# ML estimates (not simulated directly)

PrMg(110) [Pm-3m] on a RuSb2(010) [Pnnm] substrate | ML-r2SCAN+rVV10 (remark: this method failed a lab check) | work per unit area to separate the interface into two free surfaces 2.14 J m-2
SiTe in Cmc21 | ML-r2SCAN meta-GGA (remark: without LO-TO splitting) | ω_max(Γ) 477 cm^-1
Zr4Zn3Ag in Pmm2 | ML-r2SCAN meta-GGA | unscreened plasma frequency 3.09 eV
TlAuO(OH)4 in P-1 | ML-r2SCAN meta-GGA | static dielectric constant ε0 8.1
PdPt3Te4 in P-3m1, (01-14) surface | ML-r2SCAN meta-GGA | work function Φ 4.78 eV
amorphous (Ta2O5)0.77(HfO2)0.23 | ML-r2SCAN+rVV10 (remark: a learned potential made the glass) | E-modulus 97 GPa
junction between Al0.4375Ga0.5625Sb and Hg0.375Cd0.625S0.625Se0.0625Te0.3125 on a (110) CdSe0.6875Te0.3125 substrate | ML-HSE06 with spin–orbit coupling (remark: this method failed a lab check) | valence band offset ΔEv (positive if lower in Hg0.375Cd0.625S0.625Se0.0625Te0.3125) 0.84 eV
Cd3Si on amorphous HfO2 | ML-r2SCAN meta-GGA (remark: a learned potential made the glass) | unrelaxed interfacial separation energy per unit area 0.88 J m-2
ZnNb2Be7N2O10 in P21, No. 4, (0 0 1)-oriented surface | ML-r2SCAN+rVV10 | ionization potential 6.53 eV
Pt8Sn2La3Ca4 in Amm2, No. 38, (1 2 2)-oriented surface | ML-r2SCAN meta-GGA | surface formation energy 0.93 J m-2
amorphous Al0.63Ga0.37O0.75N0.5 | ML-r2SCAN meta-GGA (remark: a learned potential made the glass) | formation energy -2.06 eV per atom
ZrO2(101) [P42/nmc] on a SnO2(110) [P42/mnm] substrate | ML-r2SCAN+rVV10 (remark: this method failed a lab check) | work per unit area to separate the interface into two free surfaces 1.70 J m-2
PuLi2O4 in Pnma, No. 62, V_Pu defect, Δμ at the growth limit of lowest defect ΔHf | ML-r2SCAN with HSE06 band edges (remark: further charges may be stable) | formation energy with the Fermi level at midgap 5.78 eV
ordered Cs0.5K0.5TaP2 in Pbam, No. 55 | ML-r2SCAN, quasi-harmonic to first order | r²SCAN orientation-averaged coefficient of linear thermal expansion at 300 K 16.9 10⁻⁶/K
Bi4Ca4Sb2O9 in P21/c, No. 14 | ML-r2SCAN, quasi-harmonic to first order | r²SCAN orientation-averaged coefficient of linear thermal expansion at 300 K 10.0 10⁻⁶/K
AlCa3P3 in Pnma, No. 62, Li_Ca defect | ML-r2SCAN with HSE06 band edges (remark: further charges may be stable) | (+/0) donor level above the valence band 0.04 eV